Estimates, from a fitted model

Columns: ML-estimated energy of formation [eV/atom]; ML-estimated Young's modulus E [GPa]; ML-estimated thermal conductivity [W/(cm K)]; ML-estimated bulk modulus [GPa]
Mn-Co compound MnCo: -0.15, 230, 0.56, 168
GaH3: 0.17, 19.5, 0.060, 8.8
CaH4Br2O2: -1.52, 28.8, 0.015, 22.7
P$_2$S$_2$O$_9$: -1.76, 53, 0.052, 24.1
SmSeF: -3.14, 117, 0.031, 91
La$_2$MgGe$_5$C$_3$: -0.25, 115, 0.09, 84
Cu-Pb compound Cu$_3$Pb: 0.06, 93, 0.61, 98
PSb$_2$: -0.01, 65, 0.10, 41.5